Task: estimate the ML-HSE result for BaZnV2O7 in P63/m.
Answer: ion-clamped dielectric constant 3.56

Q: What does ML-r²SCAN and HSE06 give for SiTe3Pd2F18 in P1?
A: The ion-clamped dielectric constant is 2.50.

Q: What does ML-HSE give for KRbSmTaO5 in P4/nmm?
A: The ion-clamped dielectric constant is 3.10.

Task: estimate the ML-HSE result for Ba2CaAl2As4 in P-1.
Answer: ion-clamped dielectric constant 8.5

Q: What does ML-r²SCAN give for C15H19ClN2OS in P-1?
A: The high-frequency dielectric constant ε_∞ (r2SCAN) is 2.89.

Q: What does ML-HSE give for Mn2PdO6 in P-31m?
A: The ion-clamped dielectric constant is 7.23.

Task: estimate the ML-r²SCAN result for Ba4Sc7HfZr4AsTe23 in P1.
Answer: high-frequency dielectric constant ε_∞ (r2SCAN) 9.8

Task: estimate the ML-HSE result for BVO4 in Pna21.
Answer: ion-clamped dielectric constant 3.21